| Formula | Space group | Case | Functional | Result |
|---|---|---|---|---|
| Mg₈AuB₈ | Immm | (001) face | an ML model of the study of adsorption in HSE06+D4 (starting from r2SCAN's structures) | energy of adsorption of sulfur from D4-corrected HSE06 -2.28 eV |
| Pd₁₅AgBi₄ | P4/mmm | (101) face | ML-r2SCAN meta-GGA | DFT-r2SCAN H₂O adsorption energy -0.45 eV |
| ordered ScTe₀.₅S₀.₅ | R3m | (112̄3) face | ML-RPBE | energy of chlorine adsorption with the revised Perdew–Burke–Ernzerhof (RPBE) functional -2.63 eV |
| NaLiTe₃C₃ | P3̄m1 | (112̄0) face | ML-RPBE | energy of hydrogen adsorption with the revised Perdew–Burke–Ernzerhof (RPBE) functional 0.10 eV |
| Mg₇ScAl₂Ga₂Cu₁₆ | P4/mmm | (001) face | ML-RPBE | energy of carbon adsorption with the revised Perdew–Burke–Ernzerhof (RPBE) functional 2.97 eV |
| Zr3Hf5N8 | R-3m | (10-10) surface | ML-RPBE | ΔE_ads(OOH) at the RPBE level 1.74 eV |
| Se₂FeCoSb₂ | R3m | (112̄0) face | ML-r2SCAN meta-GGA | meta-GGA (r2SCAN) adsorption energy for *H -0.26 eV |
| Gd₂SiGe₂ | P4/mbm | (201) face | ML-BEEF-vdW, on RPBE's structures | H adsorption energy (BEEF-vdW) -0.32 eV |
| YRhZn | Pnma | (101) face | ML-RPBE | energy of hydrogen adsorption with the revised Perdew–Burke–Ernzerhof (RPBE) functional -0.44 eV |
| TiNiCoAl | F4̄3m | (110) face | ML-RPBE | ΔE_ads(NH₂) at the RPBE level -0.83 eV |
| LaMg2P4 | I4/mmm | (100) surface | an ML model of the study of adsorption in HSE06+D4 (starting from r2SCAN's structures) | energy of adsorption of sulfur from D4-corrected HSE06 -1.51 eV |
| Ga₂Cr₃O₁₂ | Pbcn | (100) face | ML-RPBE | energy of hydrogen adsorption with the revised Perdew–Burke–Ernzerhof (RPBE) functional -0.52 eV |